Surrogate-model predictions

estimated HSE predicts that a complex of Hf-site La and an interstitial vanadium atom in m-HfO2 (remark: shallow levels aren't counted) has an ε(0/1-) − Ev of 4.23 eV.